None of the values below was calculated or measured; each is a machine-learned estimate of what the named method would yield. Some random noise has been added.

As for Na at an interstitial site neighboring Se on a lattice site (Naᵢ–Se(Ge)) in diamond-cubic germanium (Fd3̄m, cubic), the binding energy (positive if they attract) (between neutral defects) with estimated DFT-HSE06 comes out at 0.58 eV.
The estimated DFT-HSE06 prediction for the binding energy (positive if they attract) (between neutral defects) of a Si–Ca defect pair (Si_O–Ca_Y) in cubic Y₂O₃ is 1.0 eV.
Applied to the aluminum-on-Si substitution at the interface that Si(001) forms with NiGe (remark: an idealized interface), estimated DFT-r2SCAN gives the solute segregation energy (energy with the dopant at its preferred interface site less that with it in the semiconductor) as -1.8 eV.
If estimated DFT-HSE06 is used for a Pt–As defect pair (Pt(i)–As(S)) in zinc-blende ZnS (F-43m), the resulting pair binding energy for neutral defects (positive = bound) is 3.24 eV.
For a system consisting of the P_Ge-Sr_Ge associate in Ge, the estimated DFT-HSE06 pairing energy for neutral defects (isolated defects minus complex) is 1.9 eV.
Estimated DFT-r2SCAN | the Cu(001)/RuB$_{2}$(110) interface with chlorine at a dose of 5.7e14 cm^-2 (remark: not checked against measurements) | relaxed work of separation | 0.51 J/m^2
With the estimated DFT-r2SCAN functional, the bulk-to-interface segregation energy for the zinc-on-Si substitution at the interface that Si(110) forms with SrSi (relaxed from COD 1538529) (remark: an idealized interface) works out to -1.95 eV.
Going by estimated DFT-HSE06, the E_bind for neutral pair from neutral constituents (positive if bound) for a nearest-neighbor N_Si–Ta_i pair in zincblende SiGe (ordered alloy structure) should be 2.31 eV.
With exchange and correlation described by estimated DFT-r2SCAN, the segregation energy per atom (most stable interface position minus a position inside the semiconductor) for substitutional beryllium where a-Tm$_{0.7}$Al$_{0.3}$O$_{0.91}$N$_{0.39}$ meets SiGe$_{3}$(001) (remark: an idealized interface; a learned potential made the glass) is 0.2 eV.
The estimated DFT-HSE06 sequential binding energy (energy with which the preformed neutral cluster holds one further neutral interstitial) for the Se4V cluster in diamond cubic Si (Fd-3m) with a single niobium interstitial attached is 0.87 eV.
For an extra platinum atom between lattice sites located at the Si(001)/Ti (hcp) boundary (remark: an idealized interface), the dopant segregation energy (positive if the dopant prefers the semiconductor interior to every interface site) expected from estimated DFT-r2SCAN is -2.99 eV.
Applied to Be on Ga's site next to Re on Ga's site in InGaZnO4 (P2/m, an ordered alloy), estimated DFT-HSE06 gives the binding energy E$_b$ for neutral defects (> 0 is attractive) as 1.7 eV.
The E_b (neutral pair from neutral constituents, positive means attraction) for antimony at a substitutional site next to an interstitial manganese atom in diamond-cubic germanium (Fd-3m, cubic), according to estimated DFT-HSE06, is about 0.1 eV.
The entry for the Ru(0001)/B-terminated ZrB$_{2}$(0001) interface with 0.69 ML of manganese (remark: this method has passed no lab check, and failed one on pairs that react) records the estimated r²SCAN+rVV10 work of separation (relaxed, with the impurity staying on whichever surface gives the lower energy) as 5.58 J/m^2.
At the estimated r²SCAN+rVV10 level, the relaxed film-substrate work of separation for the Ru(0001)/SrF$_{2}$(111) interface with sulfur at an areal density of 8.7 nm^-2 (remark: this method failed a lab check: a work of adhesion's change between two substrates) is 0.55 J/m^2.
For Bi on Ge(111) with the selenium-on-Ge substitution at the interface (remark: an idealized interface), the estimated DFT-r2SCAN segregation energy per dopant atom is -1.76 eV.
